Within ML-r²SCAN with hybrid band edges, a film of a-Zr0.8Hf0.2O1.71N0.19 on GaN (remark: a learned potential made the glass; this method failed a lab check) is found to have a conduction band offset Ec(Zr0.8Hf0.2O1.71N0.19) − Ec(GaN) of 1.11 eV.

Within ML-r²SCAN with hybrid band edges, a film of a-Hf2Tb2O7 on 4H-SiC (remark: a learned potential made the glass; this method failed a lab check; 4f levels left out) is found to have a conduction band offset Ec(Hf2Tb2O7) − Ec(4H-SiC) of 0.43 eV.

Within ML-r²SCAN with hybrid band edges, amorphous Ga2Sn2O7 on InAs (remark: a learned potential made the glass; this method failed a lab check) is found to have a conduction band offset Ec(Ga2Sn2O7) − Ec(InAs) of 0.49 eV.

amorphous Y2Hf2O7 on GaN was studied in ML-r²SCAN with hybrid band edges (remark: a learned potential made the glass; this method failed a lab check), where its conduction band offset Ec(Y2Hf2O7) − Ec(GaN) equals 1.68 eV.

Within ML-r²SCAN with hybrid band edges, a film of a-La0.7Er0.3O1.5 on single-layer WSe2 (remark: a learned potential made the glass; this method failed a lab check; 4f levels left out) is found to have a conduction band offset Ec(La0.7Er0.3O1.5) − Ec(WSe2) of 3.02 eV.

amorphous Si1O1.45N0.36 on SiGe3 was studied in ML-r²SCAN with hybrid band edges (remark: a learned potential made the glass; this method failed a lab check), where its conduction band offset Ec(Si1O1.45N0.36) − Ec(SiGe3) equals 3.57 eV.

a film of a-Hf0.9Zr0.1S2 on GaN was studied in ML-r²SCAN with hybrid band edges (remark: a learned potential made the glass; this method failed a lab check), where its conduction band offset Ec(Hf0.9Zr0.1S2) − Ec(GaN) equals 0.93 eV.

Within ML-r²SCAN with hybrid band edges, a film of a-La0.6Ta0.4O1.63N0.18 on GaN (remark: a learned potential made the glass; this method failed a lab check) is found to have a conduction band offset Ec(La0.6Ta0.4O1.63N0.18) − Ec(GaN) of 1.62 eV.

a film of a-NbTbO4 on 4H-SiC was studied in ML-r²SCAN with hybrid band edges (remark: a learned potential made the glass; this method failed a lab check; 4f levels left out), where its conduction band offset Ec(NbTbO4) − Ec(4H-SiC) equals -0.25 eV.

Within ML-r²SCAN with hybrid band edges, amorphous Nb0.7Ho0.3O2.2 on GaN (remark: a learned potential made the glass; this method failed a lab check; 4f levels left out) is found to have a conduction band offset Ec(Nb0.7Ho0.3O2.2) − Ec(GaN) of 0.98 eV.

Within ML-r²SCAN with hybrid band edges, amorphous Ga0.6Si0.4Se1.7 on GaN (remark: a learned potential made the glass; this method failed a lab check) is found to have a conduction band offset Ec(Ga0.6Si0.4Se1.7) − Ec(GaN) of 1.31 eV.

Within ML-r²SCAN with hybrid band edges, amorphous Y0.8Nb0.2O1.7 on 4H-SiC (remark: a learned potential made the glass; this method failed a lab check) is found to have a conduction band offset Ec(Y0.8Nb0.2O1.7) − Ec(4H-SiC) of -0.17 eV.